# Values estimated by a neural network for possibly hypothetical materials (not calculations)

1. Sr<sub>2</sub>PbV<sub>2</sub>O<sub>8</sub> (R3m, #160): ML-r²SCAN, with HSE06's ε∞ ε(0) 26.0
2. V(110) on AlF3(11−20) (rhombohedral trifluoride structure): ML-r²SCAN+rVV10 (remark: this method failed a lab check) work of interfacial separation per unit area 1.05 J/m2
3. RbV<sub>2</sub>MoO<sub>8</sub> (P-1, #2): ML-r²SCAN+U shear modulus of elasticity 22.8 GPa
4. ZrSnTe<sub>3</sub> (Pnma, #62), one zirconium and one tin atom with their lattice sites swapped, charge: 0: ML-r²SCAN+rVV10 energy required to interchange two atoms on nearby lattice sites 1.98 eV
5. SrZrO<sub>3</sub>(100) [Pm-3m]/Ba<sub>3</sub>Ti<sub>2</sub>O<sub>7</sub>(001) [I4/mmm] stack: ML-r²SCAN+rVV10 with HSE06 band edges valence band discontinuity ΔE<sub>v</sub> (positive if higher in SrZrO<sub>3</sub>) 0.00 eV
6. (01-12) CaAl<sub>2</sub>HfN<sub>4</sub> surface (R-3m, #166): ML-DFT (r2SCAN) ionization potential (IP) 3.83 eV
7. amorphous Si21Sb3Te69Se7: an ML model of a learned potential mass density (ρ) 4.69 g/cm3
8. glassy Si–K–O (32.3 at.% Si, 2.1 at.% K and 65.6 at.% O): ML-r²SCAN with HSE06's shift (remark: a learned potential made the glass; this method failed a lab check) estimated optical band gap E<sub>g</sub> from the Tauc plot 7.64 eV